Surrogate-model predictions

* tetragonal SrTiO₃ in #140, migration of the nitrogen interstitial, triply negative: ML-estimated DFT-r2SCAN migration barrier 1.6 eV
* zinc-blende SiGe in #216, defect pair of a vacant silicon site and interstitial germanium, ordered alloy: ML-DFT-HSE06 (remark: shallow levels aren't counted) ε(-1/0) − Ev 0.77 eV
* copper oxide (Cu₂O) in #224, defect pair of a substitutional arsenic impurity at the copper site and a substitutional nitrogen impurity at the oxygen site: surrogate DFT-HSE06 Eb ((As(Cu)–N(O))⁰ from As(Cu)⁺¹ + N(O)⁻¹, > 0 is attractive) 1.21 eV
* cubic In₂O₃, defect pair of a substitutional carbon impurity at the indium site and a substitutional carbon impurity at the oxygen site: estimated DFT-HSE06 Eb (EF at the CBM, > 0 is attractive) 3.28 eV
* zinc-blende GaAs, defect pair of a substitutional aluminum impurity at the gallium site and a substitutional rhenium impurity at the gallium site: ML-estimated DFT-HSE06 Eb ((Al(Ga)–Re(Ga))⁰ from Al(Ga)⁰ + Re(Ga)⁰, > 0 is attractive) 0.05 eV
* zinc-blende BAs in #216, migration of the niobium interstitial, net charge +4: ML-estimated DFT-HSE06 migration barrier 2.84 eV
* α-Al₂O₃, defect pair of a substitutional silicon impurity at the aluminum site and a lithium interstitial: ML-DFT-HSE06 (remark: shallow levels aren't counted) ε(0/+2) − Ev 6.12 eV
* beta-Ga₂O₃, defect pair of a substitutional antimony impurity at the gallium site and interstitial gallium: surrogate DFT-HSE06 (remark: shallow levels aren't counted) ε(+3/+5) − Ev 2.16 eV
* α-CaF₂, defect pair of a substitutional chlorine impurity at the fluorine site and a chlorine interstitial: surrogate DFT-HSE06 (remark: shallow levels aren't counted) ε(+2/+3) − Ev 0.61 eV
* diamond cubic Si in #227, defect pair of chromium at a substitutional site and selenium at a substitutional site: estimated DFT-HSE06 (remark: shallow levels aren't counted) ε(+1/+2) − Ev 0.5 eV
* zinc-blende ZnTe in #216, zinc-vacancy-assisted migration of zinc-site carbon, net charge 0: ML-predicted DFT-HSE06 migration barrier 2.12 eV
* magnesium oxide (MgO) in #225, defect pair of a substitutional nitrogen impurity at the oxygen site and a substitutional zinc impurity at the magnesium site: surrogate DFT-HSE06 Eb (neutral defects, > 0 is attractive) 0.43 eV
* quartz-type GeO₂, defect pair of a substitutional indium impurity at the germanium site and a vacant oxygen site: ML-DFT-HSE06 (remark: shallow levels aren't counted) ε(-1/+1) − Ev 3.33 eV
* wurtzite GaN in P63mc, Lu on Ga's site next to interstitial Cr: ML-DFT-HSE06 (remark: shallow levels aren't counted) ε(+2/+3) − Ev 0.57 eV
* 4H-SiC, defect pair of a substitutional calcium impurity at the silicon site and a substitutional sulfur impurity at the carbon site: ML-DFT-HSE06 Eb ((Ca(Si)–S(C))⁺¹ from Ca(Si)⁻¹ + S(C)⁺², > 0 is attractive) 1.84 eV
* BN in F-43m, Ag on B's site next to Y on B's site: ML-DFT-HSE06 Eb (EF at the VBM, > 0 is attractive) 0.9 eV
* ZrSiO₄ in #141, defect pair of a substitutional fluorine impurity at the oxygen site and a substitutional yttrium impurity at the zirconium site: surrogate DFT-HSE06 Eb ((F(O)–Y(Zr))⁰ from F(O)⁺¹ + Y(Zr)⁻¹, > 0 is attractive) 0.6 eV
* cubic AlAs, defect pair of a substitutional lithium impurity at the aluminum site and a fluorine interstitial: ML-DFT-HSE06 Eb ((Li(Al)–Fᵢ)⁺¹ from Li(Al)⁰ + Fᵢ⁺¹, > 0 is attractive) 1.04 eV
* wurtzite BeO in #186, oxygen-vacancy-assisted migration of oxygen-site bromine, singly negative: estimated DFT-HSE06 migration barrier 5.59 eV
* HfO2 in Pca21, Lu on Hf's site next to interstitial vanadium (V, which isn't a vacancy): ML-estimated DFT-HSE06 Eb (neutral defects, > 0 is attractive) 4.05 eV
* hafnium zirconium oxide (HfZrO₄) in #7, defect pair of a substitutional tantalum impurity at the hafnium site and a substitutional zinc impurity at the hafnium site, ordered alloy: ML-DFT-HSE06 Eb (EF at midgap, > 0 is attractive) 0.54 eV
* zinc-blende GaP, defect pair of a substitutional lanthanum impurity at the gallium site and a hydrogen interstitial: estimated DFT-HSE06 Eb (neutral defects, > 0 is attractive) 0.23 eV
* rock-salt ZrN in #225, nitrogen-vacancy-assisted migration of nitrogen-site bromine: ML-predicted DFT-r2SCAN migration barrier 3.77 eV
* wurtzite AlN, defect pair of a substitutional silver impurity at the aluminum site and a substitutional niobium impurity at the aluminum site: ML-DFT-HSE06 Eb (EF at the CBM, > 0 is attractive) 0.03 eV
* fcc Au in #225, gold-vacancy-assisted migration of gold-site cadmium: ML-predicted DFT-r2SCAN migration barrier 0.94 eV
* garnet Y₃Al₅O₁₂ in #230, migration of the bismuth interstitial, singly negative: estimated DFT-r2SCAN migration barrier 0.98 eV
* diamond-cubic Ge, defect pair of a monovacancy and an iron interstitial: ML-DFT-HSE06 (remark: shallow levels aren't counted) ε(-2/-1) − Ev 0.51 eV
* β-Si3N4 in P63/m, In on Si's site next to Zr on Si's site: ML-predicted DFT-HSE06 Eb ((In(Si)–Zr(Si))⁻¹ from In(Si)⁻¹ + Zr(Si)⁰, > 0 is attractive) -0.08 eV
* monoclinic ZrO₂ in #14, defect pair of a substitutional germanium impurity at the zirconium site and a substitutional indium impurity at the zirconium site: surrogate DFT-HSE06 Eb ((Ge(Zr)–In(Zr))⁰ from Ge(Zr)⁰ + In(Zr)⁰, > 0 is attractive) 0.47 eV
* cubic Y2O3 in Ia-3, interstitial H next to interstitial N: ML-estimated DFT-HSE06 Eb ((Hᵢ–Nᵢ)⁻¹ from Hᵢ⁺¹ + Nᵢ⁻², > 0 is attractive) 1.53 eV
* zinc-blende CdTe in #216, tellurium-vacancy-assisted migration of tellurium-site sulfur, doubly positive: ML-estimated DFT-r2SCAN migration barrier 1.14 eV
* hexagonal La₂O₃ in #164, oxygen-vacancy-assisted migration of oxygen-site carbon, doubly positive: surrogate DFT-r2SCAN migration barrier 1.46 eV